Approximate values from a learned model for possibly hypothetical materials (not first-principles results)

Calculations on GaGeN$_2$V$_4$ [P-6m2, no. 187] with ML-r2SCAN yield a longitudinal sound speed of 6.69 km/s.
Calculations on AuCuPdTa [F-43m, no. 216] with ML-r2SCAN yield a longitudinal sound speed of 4.13 km/s.
Calculations on Co$_4$Fe$_3$Mg$_2$Mn$_3$Pd$_4$ [I4/mmm, no. 139] with ML-r2SCAN yield a longitudinal sound speed of 5.32 km/s.
With ML-r2SCAN, we obtain for Ru$_4$Ti$_5$V [P4/mmm, no. 123] a longitudinal sound speed of 6.59 km/s.